Approximate values from a learned model for real and hypothetical materials:

compound  symmetry  case  functional  remark  result
Ca7Pt2Au2(100) slab  Imm2  -  ML-r²SCAN  -  surface energy σ 0.7 J m-2
glassy As0.6Te0.35Se0.05  -  -  ML-r²SCAN+D3  a learned potential made the glass  predicted E_gap (excl. tail states) 1.1 eV
Cs2Ti4GeI6O26  P63  -  ML-HSEsol  -  static εr 15
glassy aluminum titanium oxynitride (Al0.65Ti0.35O0.576N0.733)  -  -  ML-r²SCAN+rVV10  a learned potential made the glass  density ρ 3.5 g/cm3
1L-TiS3 supported on Mo(110)  -  -  ML-r²SCAN+rVV10 with HSE06 band edges  this method failed a lab check  Schottky barrier height for electrons -0.1 eV
glassy La0.64Al0.26Hf0.1Ox  -  -  ML-r²SCAN with HSE06's shift  a learned potential made the glass; this method failed a lab check  predicted Tauc gap 5.4 eV
Al2N  Pmn21  N vacancy hopping, path: the easiest  ML-r²SCAN on a learned potential's paths  -  activation barrier for hopping 2.7 eV
NdLiO2  R-3m  (0001) surface  ML-r²SCAN  4f levels left out  E_vac − E_VBM 4.7 eV
Mn12SnGe3(111) slab  Fm-3  -  ML-r²SCAN  -  workfunction 4.0 eV
amorphous Zn0.6Dy0.4O0.87N0.22 on 4H-SiC  -  -  ML-r²SCAN with hybrid band edges  a learned potential made the glass; this method failed a lab check; 4f levels left out  conduction-edge offset (barrier for electrons) -1.2 eV
MoNi4  P4/mmm  -  ML-r²SCAN  -  Drude plasma energy ħΩ_p 4.1 eV
Ti2Fe4Si5  Ibam  -  ML-r²SCAN  -  G-modulus 115 GPa
layered perovskite Ca3Ti2O7  -  -  ML-r²SCAN  -  high-frequency dielectric constant 4.9
MoB/BAs(110) Schottky junction  -  -  ML-r²SCAN with HSE06 band edges  this method failed a lab check  Schottky barrier height for electrons 1.4 eV
amorphous B37Al33Si30 oxide  -  -  ML-r²SCAN  a learned potential made the glass  static dielectric constant ε0 4.7
Hg4BeSe5  I-4  H at an interstitial site (H_i)  an ML model of the study of a defect (r²SCAN+rVV10, against HSE06's band edges)  further charges may be stable  mid-gap defect formation energy in the most favourable chemical-potential limit 0.9 eV